# Predictions of a model fitted to DFT for known or invented materials

Q: What does an ML model of an optimally tuned hybrid with spin-orbit coupling give for monoclinic LiBiSi2O6 (space group C2/c)?
A: The predicted E_g is 5.67 eV.

Q: What does ML-r2SCAN on a learned potential's paths give for O vacancy migration in cubic CaAl2O4 (calcium aluminum oxide) (space group Fd-3m) (ion charge: -2, path: the easiest)?
A: The migration barrier E_m is 0.48 eV.

Q: What does ML-r2SCAN+rVV10 with HSE06 band edges give for Fd-3m Ge(100) on P42/mnm TiO2(110)?
A: The valence band offset (Ge relative to TiO2) is 2.93 eV.

Q: What does ML-r2SCAN with HSE06 band edges give for the Hf3Rh5/Si(110) interface (remark: this method failed a lab check)?
A: The electron Schottky barrier is 0.58 eV.

Task: estimate the ML-r2SCAN meta-GGA result for the (100) face of orthorhombic Cd2BeSe3 (cadmium beryllium selenide) (space group Cmc2_1).
Answer: ionization energy 6.18 eV

Q: What does ML-r2SCAN+rVV10 with HSE06 band edges give for tetragonal AgAlS2(110) with a B2 TbMg(100) overlayer (remark: this method failed a lab check; 4f levels left out)?
A: The electron Schottky barrier is 0.87 eV.

Task: estimate the ML-r2SCAN with HSE06 band edges result for a H interstitial in orthorhombic BaMn3GaO7 (barium manganese gallium oxide) (space group C222_1) (remark: further charges may be stable).
Answer: charge-state transition level (+/0) referenced to the VBM 2.18 eV

Q: What does an ML model of a dielectric-dependent hybrid with spin–orbit coupling give for the CaSnO3/LaAl0.75Lu0.25O3 interface grown on PbHfO3(001) (remark: this method failed a lab check)?
A: The conduction band offset (LaAl0.75Lu0.25O3 relative to CaSnO3) is 2.35 eV.

Task: estimate the ML-HSE06 with spin–orbit coupling result for the ZnSTe (Te content 18.75%)/In0.625Al0.25Ga0.125As0.3125P0.6875 interface grown on GaAs(001) (remark: this method failed a lab check).
Answer: valence band offset (ZnS0.8125Te0.1875 relative to In0.625Al0.25Ga0.125As0.3125P0.6875) -0.44 eV

Task: estimate the ML-r2SCAN meta-GGA result for tetragonal Ti-Zn-In compound TiZn2In (space group P4/mmm).
Answer: plasma frequency ω_p 4.30 eV

Task: estimate the ML-GGA-PBEsol result for orthorhombic Zr2NbMoN4 (zirconium niobium molybdenum nitride) (space group Pmn2_1).
Answer: compression modulus 294 GPa

Q: What does ML-r2SCAN+rVV10 with HSE06 band edges give for Ca on the Er site in elpasolite Cs2NaErCl6 (in the growth that favours it most) (remark: further charges may be stable)?
A: The E_form (E_F at midgap) is -0.72 eV.

Q: What does ML-HSE06 hybrid DFT give for P on the N site in β-Ca3Al2N4 (remark: further charges may be stable)?
A: The charge-state transition level (+/0) referenced to the VBM is 0.57 eV.

Task: estimate the ML-r2SCAN with HSE06 band edges result for the NiSi2/6H-SiC(0001) interface (remark: this method failed a lab check).
Answer: electron Schottky barrier 0.82 eV

Task: estimate the ML-r2SCAN meta-GGA result for the (001) surface of BaScRbS3 (space group Pnma).
Answer: γ_surf 0.41 J/m²

Task: estimate the ML-r2SCAN+rVV10 result for orthorhombic InAs3P3N11 (space group Pmmn).
Answer: compression modulus 98 GPa